Surrogate-model predictions

compound  method  remark  result
I4/mmm Hf3Te2(001) on Pbca HfO2(001)  ML-predicted r2SCAN+rVV10  this method failed a lab check: work of separation  work of separation per unit area 0.43 J m-2
Ru(10-10) on δ-NbN(100)  ML-predicted r2SCAN+rVV10  -  work of separation per unit area 3.78 J m-2
TbZn(111) on NiSi(001)  ML-predicted r2SCAN+rVV10  -  work of separation per unit area 3.18 J m-2
RuO2(101) on InGaAs2(100) [zincblende (110)]  ML-predicted r2SCAN+rVV10  this method failed a lab check: work of separation  work of separation per unit area 1.11 J m-2
Be(0001) on ScPO4(100) (zircon structure)  ML-predicted r2SCAN+rVV10  this method failed a lab check: a work of adhesion's change between two substrates  interface separation energy 0.5 J m-2
PaAs2(001) on InN(10-10)  ML-predicted r2SCAN+rVV10  this method failed a lab check: work of separation  work of separation per unit area 1.77 J m-2
Sc2Te3(001) on ThO2(110)  ML-predicted r2SCAN+rVV10  -  work of separation per unit area 0.95 J m-2
film of Cr(110) on TaB(101)  ML-predicted r2SCAN+rVV10  this method has passed no lab check, and failed one on pairs that react  interface separation energy 3.9 J m-2
Fd-3m YRh2(110) on Pnnm NiSb2(110)  ML-predicted r2SCAN+rVV10  -  work of separation per unit area 3.21 J m-2
ZnGa2O4(110) on SrSnO3(001)  ML-predicted r2SCAN+rVV10  -  work of separation per unit area 2.72 J m-2
Rh2P(111) on NiTiO3(0001)  ML-predicted r2SCAN+rVV10  this method failed a lab check: work of separation  work of separation per unit area 1.3 J m-2
P4/mmm NbRu(111) on P-6m2 ZrTe(10-10)  ML-predicted r2SCAN+rVV10  -  work of separation per unit area 2.16 J m-2
LaMg2(110) on FeSe2(101)  ML-predicted r2SCAN+rVV10  this method failed a lab check: work of separation  work of separation per unit area 2.13 J m-2
Y4C5(010) on SrCuAs(0001)  ML-predicted r2SCAN+rVV10  this method failed a lab check: work of separation  work of separation per unit area 1.16 J m-2
CaI2(0001) on MgGeP2(110)  ML-predicted r2SCAN+rVV10  -  work of separation per unit area 0.18 J m-2
PdGe(011) on Na(100)  ML-predicted r2SCAN+rVV10  -  work of separation per unit area 1.53 J m-2
ThNi2(10-10) on BiOCl(001)  ML-predicted r2SCAN+rVV10  this method failed a lab check: work of separation  work of separation per unit area 0.98 J m-2
Ca(111) on PbF2(111) (fluorite structure)  ML-predicted r2SCAN+rVV10  this method failed a lab check: a work of adhesion's change between two substrates  interface separation energy 1.06 J m-2
TeO2(101) on Ca2Si(100)  ML-predicted r2SCAN+rVV10  -  work of separation per unit area 2.58 J m-2
P4/mmm TiAl(101) on R-3 ZnGeO3(0001)  ML-predicted r2SCAN+rVV10  this method failed a lab check: work of separation  work of separation per unit area 1.71 J m-2
Fm-3m Pd(100) on Pnma SrZrO3(101)  ML-predicted r2SCAN+rVV10  this method failed a lab check: work of separation  work of separation per unit area 1.54 J m-2
tetragonal YSi2(001) on cubic CdSe(100)  ML-predicted r2SCAN+rVV10  this method failed a lab check: work of separation  work of separation per unit area 0.95 J m-2
P21/m ZrS3(001) on I-42m NiSi3P4(102)  ML-predicted r2SCAN+rVV10  -  work of separation per unit area 0.27 J m-2
trigonal SiO2(10-10) on cubic C(110)  ML-predicted r2SCAN+rVV10  -  work of separation per unit area 2.14 J m-2
YGa2(11-20) on hexagonal NbN(10-11)  ML-predicted r2SCAN+rVV10  -  work of separation per unit area 2.77 J m-2
CsAu(110) on LaScO3(001)  ML-predicted r2SCAN+rVV10  -  work of separation per unit area 0.81 J m-2
CaCO3(0001) on rhombohedral Ga2O3(0001)  ML-predicted r2SCAN+rVV10  -  work of separation per unit area 1.18 J m-2
Cr(110) on BaPd(010)  ML-predicted r2SCAN+rVV10  -  work of separation per unit area 1.82 J m-2
TaNi3(001) on CuTe(001)  ML-predicted r2SCAN+rVV10  -  work of separation per unit area 1.61 J m-2
rhombohedral LaAlO3(10-11) on cubic ZrO2(111)  ML-predicted r2SCAN+rVV10  -  work of separation per unit area 0.99 J m-2
Pm-3m TmMg(110) on Fm-3m HfN(100)  ML-predicted r2SCAN+rVV10  -  work of separation per unit area 2.36 J m-2
Pt2Si(112) on PtSi(101)  ML-predicted r2SCAN+rVV10  -  work of separation per unit area 2.96 J m-2